Estimates, from a fitted model

For each compound: ML-estimated volume per atom [Å³]; ML-estimated formation enthalpy [eV atom⁻¹]; ML-estimated melting point T_m [K]
Sr2Rb2CaTe4, 40 -1.62 1362
triclinic CdCaP2O7 (P-1), 12.2 -2.65 1445
CoCs4TeC8Cl3O8, 22 -1.19 720
NGa5H5, 14.0 -0.13 500
Ag5CrP2O8F2, 13.1 -1.67 1078
Zn3Ag2S2, 18.5 -0.45 1030
CaAs2H8C2S2O4, 13.1 -0.77 585
Pt3Ca2K2O8, 13.8 -1.64 1521
FeAg2H2OCl5, 18.9 -0.87 485
SnTb2Te5, 30 -1.10 1439
Mn2Ga7HO14, 10.2 -2.15 1659
rhombohedral Ni7Sr3B2 (R-3m), 15.4 -0.27 1343
V2Se2O7F2, 12.9 -1.84 873
Cr2LiNdO8, 13.5 -2.35 1274
RbH2ClO5, 13.5 -0.80 466
Na2CaFeP2O9, 11.8 -2.59 1272
BiCoSe2ClO6, 15.7 -1.06 952
ScN8O5, 15.3 -0.36 496
Ni6Gd10Ge, 23 -0.41 1140
Li4AsC2S2N3, 16.1 -0.54 701
K0.96Na0.04MgH3, 13.0 -0.35 907
MoCaMn2O6, 12.0 -2.36 1563
Cu5Dy4Ge6, 17.6 -0.64 1602
V2Ni3Tb4O14, 11.7 -2.85 1775
V2.4Cr0.6Si, 13.0 -0.46 2071
CuEuPrC2O9, 12.5 -2.28 1287
monoclinic ZnNa2P5O15 (P21/m), 12.5 -2.41 957
LuNaP2Se6, 25 -0.85 1081
tetragonal AuNa2Ca5O11 (P4/mbm), 13.2 -2.10 1377
Sn2PdCuO6, 11.8 -1.44 1611
LuP0.94V0.06O4, 11.7 -3.31 1946
PtTiSe4, 21 -0.76 1259